# Estimates from a network trained on simulations (not first-principles results)

| Formula | Space group | Method | Birefringence at 589 nm |
|---|---|---|---|
| K2SrS3 | P-1 | ML-r2SCAN+rVV10 shifted to the HSE06 gap | 0.30 |
| Sb6FeTi4Se18 | Fmm2 | ML-r2SCAN+U shifted to the HSE06 gap | 0.60 |
| TlBiZnTe3 | Cmcm | ML-r2SCAN shifted to the HSE06 gap + spin-orbit coupling | 0.57 |
| Ca8N5Cl | I-4 | ML-r2SCAN+rVV10 shifted to the HSE06 gap | 0.050 |
| BaMg8Be7Zn8S24 | R3m | ML-r2SCAN+rVV10 shifted to the HSE06 gap | 0.0191 |
| C20H14Te2 | C2/c | ML-r2SCAN shifted to the HSE06 gap | 0.42 |
| ordered Si0.4Ge0.6TeO | C2/m | ML-r2SCAN shifted to the HSE06 gap | 0.77 |
| TlBiAsPF6 | R3 | ML-r2SCAN+rVV10 shifted to the HSE06 gap | 0.119 |
| Ca10(PO4)6Se | P-3 | ML-r2SCAN shifted to the HSE06 gap | 0.0086 |
| KMnP3O9 | P212121 | ML-r2SCAN shifted to the HSE06 gap | 0.0109 |
| C11H16BrSiO3 | P-1 | ML-r2SCAN+rVV10 shifted to the HSE06 gap | 0.32 |
| RbUTiO5 | C2/c | ML-r2SCAN+U shifted to the HSE06 gap | 0.059 |
| Cs3RbBe4Tl4I16 | Cm | ML-r2SCAN shifted to the HSE06 gap + spin-orbit coupling | 0.045 |
| C14H18Br2At2N2 | P-1 | ML-r2SCAN+rVV10 shifted to the HSE06 gap | 0.39 |
| AgHgInTe3 | Cc | an ML model of an independent-particle absorption spectrum (r2SCAN, shifted to HSE06's gap) | 0.140 |
| Na2LiAlN2 | Ibam | ML-r2SCAN+rVV10 shifted to the HSE06 gap | 0.085 |